Values estimated by a neural network for real and hypothetical materials (not first-principles results)

With ML-r2SCAN, we obtain for Pd₃Hg₂Ag₉Sc₆ [No. 64] a compression modulus of 101 GPa.